Estimated by a model fitted to DFT

According to estimated r2SCAN+rVV10, hexagonal C(0001) on top of cubic Pb(111) has a work of separation of 0.26 J/m². According to estimated r2SCAN+rVV10, hexagonal PdTe(10-10) on top of orthorhombic PtGe₂(010) has a work of separation of 1.54 J/m². According to estimated r2SCAN+rVV10, cubic ErMg(110) on top of cubic CaF₂(111) (remark: this method failed a lab check: work of separation) has a work of separation of 0.62 J/m². According to estimated r2SCAN+rVV10, cubic Rh(111) on top of orthorhombic AuSn₄(001) has a work of separation of 2.68 J/m².